Machine-learning estimates, not calculations

surrogate r2SCAN+rVV10 predicts that an Au(110)/Ta4N5(100) junction has a work of separation of 2.17 J/m².
surrogate r2SCAN+rVV10 predicts that a NdZn(110)/Zr(0001) junction has a work of separation of 2.71 J/m².
surrogate r2SCAN+rVV10 predicts that a HfIr3(100)/Pd(110) junction has a work of separation of 4.8 J/m².
surrogate r2SCAN+rVV10 predicts that a FeAl6(100)/In(001) junction has a work of separation of 1.29 J/m².